Within ML-r2SCAN+rVV10 with HSE06 band edges, Bi2O2Se(103) deposited on AlAs(100) is found to have a VBO (Bi2O2Se − AlAs) of -0.72 eV.
Within ML-r2SCAN+rVV10 with HSE06 band edges, AgAuF4(100) deposited on cubic GeTe(100) is found to have a VBO (AgAuF4 − GeTe) of -1.89 eV.
Within ML-r2SCAN+rVV10 with HSE06 band edges, Fd-3m Si(100) on P4/nmm AcOCl(001) is found to have a VBO (Si − AcOCl) of 3.15 eV.
hexagonal MoTe2(0001) deposited on Bi2Se3(0001) was studied in ML-r2SCAN+rVV10 with HSE06 band edges, where its VBO (MoTe2 − Bi2Se3) equals 0.57 eV.
Within ML-r2SCAN+rVV10 with HSE06 band edges, Fm-3m LiF(100) on Cmc21 Si2N2O(110) is found to have a VBO (LiF − Si2N2O) of -3.69 eV.
Within ML-r2SCAN+rVV10 with HSE06 band edges, K2PdCl4(001) deposited on Ho2O2Se(0001) (remark: 4f levels left out) is found to have a VBO (K2PdCl4 − Ho2O2Se) of -1.34 eV.
Within ML-r2SCAN+rVV10 with HSE06 band edges, Fd-3m La2Zr2O7(110) on Pbam Bi2Al4O9(010) is found to have a VBO (La2Zr2O7 − Bi2Al4O9) of -0.22 eV.
Within ML-r2SCAN+rVV10 with HSE06 band edges, YAlO3(100) deposited on Ge3N4(10-10), lattice match 2 is found to have a VBO (YAlO3 − Ge3N4) of -2.17 eV.
Within ML-r2SCAN+rVV10 with HSE06 band edges, BaF2(111) deposited on Gd3NbO7(100), lattice match 2 (remark: 4f levels left out) is found to have a VBO (BaF2 − Gd3NbO7) of -3.08 eV.
Cmce Bi2TeO6(010) on Pnma ThS2(100) was studied in ML-r2SCAN+rVV10 with HSE06 band edges, where its VBO (Bi2TeO6 − ThS2) equals -1.74 eV.
Within ML-r2SCAN+rVV10 with HSE06 band edges, hexagonal CdS(0001)A deposited on CuGaS2(101) is found to have a VBO (CdS − CuGaS2) of -0.83 eV.
Pca21 PtGeSe(010) on R-3c Al2O3(01-12), fit 2 was studied in ML-r2SCAN+rVV10 with HSE06 band edges, where its VBO (PtGeSe − Al2O3) equals 2.35 eV.
Fd-3m MgAl2O4(100) on Fm-3m SrS(100) was studied in ML-r2SCAN+rVV10 with HSE06 band edges, where its VBO (MgAl2O4 − SrS) equals -2.26 eV.
Fd-3m C(111) on P63mc CdS(11-20) was studied in ML-r2SCAN+rVV10 with HSE06 band edges, where its VBO (C − CdS) equals 0.26 eV.
Within ML-r2SCAN+rVV10 with HSE06 band edges, As2Te3(100) deposited on Se(10-10) is found to have a VBO (As2Te3 − Se) of 0.41 eV.
MnO2(110) deposited on InP(110) was studied in ML-r2SCAN+rVV10 with HSE06 band edges, where its VBO (MnO2 − InP) equals -0.83 eV.